P-6m2 NbN(10-10) on Pm-3m ZrIr3(100) was studied in ML-r²SCAN+rVV10 (remark: this method failed a lab check), where its interfacial work of separation equals 3.70 J/m^2.

Within ML-r²SCAN+rVV10, I41/amd Mg2NF(001) on P21/m TiS3(001) (remark: this method failed a lab check) is found to have an interfacial work of separation of 0.49 J/m^2.

Within ML-r²SCAN+rVV10, body-centered tetragonal In(001) grown on orthorhombic SiSe₂(010) (remark: this method failed a lab check) is found to have an interfacial work of separation of 0.24 J/m^2.

orthorhombic MgB₄(100) grown on cubic ZnS(110) was studied in ML-r²SCAN+rVV10 (remark: this method failed a lab check), where its interfacial work of separation equals 0.77 J/m^2.

columbite MgNb₂O₆(100) grown on cubic K₂O(111), coincidence cell 2 was studied in ML-r²SCAN+rVV10 (remark: this method failed a lab check), where its interfacial work of separation equals 1.83 J/m^2.

cubic BeSe(110) grown on cubic AlP(111)B, coincidence cell 3 was studied in ML-r²SCAN+rVV10 (remark: this method failed a lab check), where its interfacial work of separation equals 0.82 J/m^2.

rhombohedral CdCl₂(0001) grown on rhombohedral Al₂O₃(0001) was studied in ML-r²SCAN+rVV10 (remark: this method failed a lab check), where its interfacial work of separation equals 0.34 J/m^2.

trigonal TiTe₂(0001) grown on cubic PbS(100) was studied in ML-r²SCAN+rVV10 (remark: this method failed a lab check), where its interfacial work of separation equals 0.39 J/m^2.

Within ML-r²SCAN+rVV10, Fm-3m Pt(111) on I-42d AgAlTe2(103), fit 4 (remark: this method failed a lab check) is found to have an interfacial work of separation of 2.30 J/m^2.

Within ML-r²SCAN+rVV10, R-3m BaTiF6(10-10) on Cmc21 SrBi2Ta2O9(100) (remark: this method failed a lab check) is found to have an interfacial work of separation of 0.71 J/m^2.

L21 Co₂FeAl(100) grown on NaCl-type ThGe(100) was studied in ML-r²SCAN+rVV10 (remark: this method failed a lab check), where its interfacial work of separation equals 3.61 J/m^2.

rhombohedral CdCl₂(0001) grown on monoclinic Cu₂GeS₃(010) was studied in ML-r²SCAN+rVV10 (remark: this method failed a lab check), where its interfacial work of separation equals 0.19 J/m^2.

4H SiC(101̄0) grown on orthorhombic Sr₂PdO₃(001) was studied in ML-r²SCAN+rVV10 (remark: this method failed a lab check), where its interfacial work of separation equals 1.67 J/m^2.

orthorhombic SiS₂(100) grown on hexagonal Mg(101̄0) was studied in ML-r²SCAN+rVV10 (remark: this method failed a lab check), where its interfacial work of separation equals 0.32 J/m^2.

F-43m AlAs(110) on P4mm BaTiO3(100) was studied in ML-r²SCAN+rVV10 (remark: this method failed a lab check), where its interfacial work of separation equals 1.05 J/m^2.

P-31m Ta2N(10-10) on Pa-3 MgSe2(100) was studied in ML-r²SCAN+rVV10 (remark: this method failed a lab check), where its interfacial work of separation equals 2.87 J/m^2.

Within ML-r²SCAN+rVV10, R-3m RbYS2(10-14) on I4/mmm K2MgH4(001) (remark: this method failed a lab check) is found to have an interfacial work of separation of 0.43 J/m^2.

Fm-3m PbF2(110) on Ia-3 Pr2O3(100) was studied in ML-r²SCAN+rVV10 (remark: this method failed a lab check), where its interfacial work of separation equals 1.55 J/m^2.

Within ML-r²SCAN+rVV10, cubic NaBr(100) grown on rhombohedral RbDyS₂(0001) (remark: this method failed a lab check) is found to have an interfacial work of separation of 0.12 J/m^2.

cubic ScPt(110) grown on cubic CsBr(110) was studied in ML-r²SCAN+rVV10 (remark: this method failed a lab check), where its interfacial work of separation equals 0.53 J/m^2.

tetragonal Ba₂SnO₄(001) grown on cubic BaSe(100) was studied in ML-r²SCAN+rVV10 (remark: this method failed a lab check), where its interfacial work of separation equals 0.50 J/m^2.

Within ML-r²SCAN+rVV10, tetragonal Zr₂Ni(101) grown on tetragonal ZrO₂(101) (remark: this method failed a lab check) is found to have an interfacial work of separation of 2.19 J/m^2.

cubic SrSe(100) grown on orthorhombic Sb₂S₃(100) was studied in ML-r²SCAN+rVV10 (remark: this method failed a lab check), where its interfacial work of separation equals 0.30 J/m^2.

Within ML-r²SCAN+rVV10, fcc Rh(111) grown on orthorhombic LaOS(110) (remark: this method failed a lab check) is found to have an interfacial work of separation of 1.47 J/m^2.

bcc Na(110) grown on orthorhombic Sr₃GeO(010) was studied in ML-r²SCAN+rVV10 (remark: this method failed a lab check), where its interfacial work of separation equals 0.63 J/m^2.

fcc Cu(111) grown on trigonal CaCd₂Sb₂(0001) was studied in ML-r²SCAN+rVV10 (remark: this method failed a lab check), where its interfacial work of separation equals 1.50 J/m^2.

Within ML-r²SCAN+rVV10, cubic Ti₂C(111) grown on monoclinic HgCdO₂(111̄) (remark: this method failed a lab check) is found to have an interfacial work of separation of 5.62 J/m^2.

Within ML-r²SCAN+rVV10, fcc Cu(110) grown on tetragonal InBi(001) (remark: this method failed a lab check) is found to have an interfacial work of separation of 1.58 J/m^2.

P6/mmm SrPd5(10-10) on Fd-3m La2Zr2O7(110) was studied in ML-r²SCAN+rVV10 (remark: this method failed a lab check), where its interfacial work of separation equals 1.06 J/m^2.

cubic CaF₂(111) grown on rhombohedral Sr₃P₂O₈(011̄2), coincidence cell 2 was studied in ML-r²SCAN+rVV10 (remark: this method failed a lab check), where its interfacial work of separation equals 0.80 J/m^2.

I4/mmm In(101) on F-43m AlAs(111)B was studied in ML-r²SCAN+rVV10 (remark: this method failed a lab check), where its interfacial work of separation equals 1.11 J/m^2.

Pm-3m SrTiO3(100) on R-3 CaSnO3(10-14), fit 2 was studied in ML-r²SCAN+rVV10 (remark: this method failed a lab check), where its interfacial work of separation equals 1.61 J/m^2.